compound  space group  case  method  remark  result
(100) Au5Sb4 surface  I4/m  -  ML-RPBE  -  E_ads of CO (RPBE) -0.13 eV
amorphous Cr49Si26Y25 oxide  -  -  ML-r²SCAN+rVV10  a learned potential made the glass  mass per unit volume 4.07 g/cm3
single-layer SnSe2/RuAl(110) interface  -  -  ML-r²SCAN+rVV10  -  unrelaxed work of separation W_sep 4.93 J m⁻²
CuNb3O8  P21/m  (11-1) surface  ML-r²SCAN+U+rVV10  -  surface energy σ 0.88 J m⁻²
CaLa2Mg9  R-3m  -  ML-r²SCAN  -  ω_p 3.14 eV
Ba2Y4V4O17  P21  neutral O vacancy, O-rich  ML-r²SCAN  -  ΔE_f 4.33 eV
YMo19O59  P1  -  ML-r²SCAN+U  -  formation energy from the elements -1.92 eV/atom
Sr3SiSe5  Pnma  -  ML-HSE  -  high-frequency dielectric constant 5.20
(001) Co2RhPt surface  I4/mmm  -  ML-r²SCAN  -  surface energy σ 2.36 J m⁻²
Pb2ZnO2Cl2  C2/m  neutral vacancy on the oxygen sublattice (VO), O-rich conditions  ML-r²SCAN+rVV10  -  ΔE_f 4.06 eV
VH2 contact to ZnTe(001)  -  -  ML-r²SCAN with HSE06 band edges  this method failed a lab check  E_c − E_F at the interface 1.09 eV
a-ZrO2/single-layer WS2  -  -  ML-r²SCAN with hybrid band edges  a learned potential made the glass; this method failed a lab check  conduction-band offset ΔE_c (ZrO2 relative to WS2) 1.41 eV